crystal, theory, Schottky barrier height for electrons [eV]
Rh(111) on PbWO4(001) (scheelite structure), ML-r²SCAN+rVV10 with HSE06 band edges, 1.8
Ir(111)/Si3N4(10−10) (β-silicon nitride type), ML-r²SCAN+rVV10 with HSE06 band edges, 4.0
Pt(001) on HfGeO4(112) (scheelite structure), ML-r²SCAN+rVV10 with HSE06 band edges, 3.3
Ca(111)/Al-terminated γ-LiAlO2-structured LiAlO2(101), ML-r²SCAN+rVV10 with HSE06 band edges, 1.9
Pb(001)/A-type sesquioxide-structured La2O3(0001), ML-r²SCAN+rVV10 with HSE06 band edges, 2.3
Cu(111)/scheelite-structured BaWO4(101), ML-r²SCAN+rVV10 with HSE06 band edges, 3.0
Pt3Sn(111) on Sr-ended SrHfO3(010) (orthorhombic perovskite structure), ML-r²SCAN+rVV10 with HSE06 band edges, 3.0
Al(001)/spinel-structured ZnAl2O4(001), ML-r²SCAN+rVV10 with HSE06 band edges, 1.6
Ru(0001) on GaN(11−20) (wurtzite structure), ML-r²SCAN+rVV10 with HSE06 band edges, 1.3
Cr(110) on Sr-ended SrHfO3(010) (orthorhombic perovskite structure), ML-r²SCAN+rVV10 with HSE06 band edges, 1.8
Co(0001)/olivine-structured BeAl2O4(100), ML-r²SCAN+rVV10 with HSE06 band edges, 5.1
TiAl(101) on Sc2Si2O7(110) (thortveitite structure), ML-r²SCAN+rVV10 with HSE06 band edges, 1.5
TiN(001) on LaOCl(001) (matlockite structure), ML-r²SCAN+rVV10 with HSE06 band edges, 0.6
Au(001)/rock salt-structured NaF(110), ML-r²SCAN+rVV10 with HSE06 band edges, 4.5
Ru(0001)/scheelite-structured LiYF4(101), ML-r²SCAN+rVV10 with HSE06 band edges, 4.3
Pt3Sn(111)/orthorhombic perovskite-structured NaTaO3(120), ML-r²SCAN+rVV10 with HSE06 band edges, 0.6
Co(0001)/scheelite-structured PbWO4(001), ML-r²SCAN+rVV10 with HSE06 band edges, 1.5
RuAl(110)/monoclinic tungsten trioxide-structured WO3(−101), ML-r²SCAN+rVV10 with HSE06 band edges, 0.0
Pb(111)/rock salt-structured BaO(110), ML-r²SCAN+rVV10 with HSE06 band edges, 0.6
Ta(110) on Ga2O3(01−12) (corundum structure), ML-r²SCAN+rVV10 with HSE06 band edges, 0.6
Pt3Sn(111)/antifluorite-structured Na2O(111), ML-r²SCAN+rVV10 with HSE06 band edges, 2.3
Ir(001)/scheelite-structured CaWO4(112), ML-r²SCAN+rVV10 with HSE06 band edges, 1.9
CoAl(110)/scheelite-structured CaMoO4(001), ML-r²SCAN+rVV10 with HSE06 band edges, 0.6
Tl(0001)/orthorhombic perovskite-structured LaInO3(010), ML-r²SCAN+rVV10 with HSE06 band edges, 1.7
Mo(110)/orthorhombic perovskite-structured CaSnO3(001), ML-r²SCAN+rVV10 with HSE06 band edges, 0.2
CoAl(110)/scheelite-structured CaWO4(112), ML-r²SCAN+rVV10 with HSE06 band edges, 1.2
Cd(0001)/ilmenite-structured ZnTiO3(0001), ML-r²SCAN+rVV10 with HSE06 band edges, 1.7
Ag(001)/zabuyelite-structured Li2CO3(001), ML-r²SCAN+rVV10 with HSE06 band edges, 3.6
Ni(111)/antifluorite-structured Na2O(111), ML-r²SCAN+rVV10 with HSE06 band edges, 2.5
Pt(111)/calcite-structured MgCO3(10−14), ML-r²SCAN+rVV10 with HSE06 band edges, 3.7
Zn(0001)/calcite-structured CaCO3(10−14), ML-r²SCAN+rVV10 with HSE06 band edges, 3.5
Hf(0001) on YVO4(100) (zircon structure), ML-r²SCAN+rVV10 with HSE06 band edges, 0.3